| crystal | space group | case | functional | ΔEf [eV] |
|---|---|---|---|---|
| orthorhombic W6O15N | Pmma, No. 51 | neutral O vacancy, O-rich | ML-r²SCAN | 4.78 |
| monoclinic CaTi2VN4 | P2/c, No. 13 | neutral Ca vacancy, Ca-rich | ML-r²SCAN | 2.17 |
| rhombohedral Ni5Ta3O12 | R3c, No. 161 | neutral O vacancy, O-rich | ML-r²SCAN | 3.82 |
| tetragonal Na8Ru8O27 | P-4m2, No. 115 | neutral O vacancy, O-rich | ML-r²SCAN | -0.03 |